Estimates, from a fitted model

The material of interest, NiAl3, has an ML-estimated formation enthalpy of -0.44 eV/atom.

The material of interest, MgCuO2, has an ML-estimated formation enthalpy of -1.86 eV/atom.

The material of interest, Ge<sub>0.32</sub>Pb<sub>0.68</sub>, has an ML-estimated formation enthalpy of 0.06 eV/atom.

The material of interest, Li<sub>0.05</sub>Na<sub>0.95</sub>RhO<sub>2</sub>, has an ML-estimated formation enthalpy of -1.58 eV/atom.

The material of interest, Ni<sub>2</sub>Sb, has an ML-estimated formation enthalpy of -0.22 eV/atom.

The material of interest, Lu3Ni11Pb3, has an ML-estimated formation enthalpy of -0.35 eV/atom.

The material of interest, tetragonal AgCu<sub>2</sub>Se<sub>2</sub> [I4/mmm], has an ML-estimated formation enthalpy of 0.04 eV/atom.

The material of interest, Zr<sub>6</sub>C<sub>5</sub>, has an ML-estimated formation enthalpy of -1.03 eV/atom.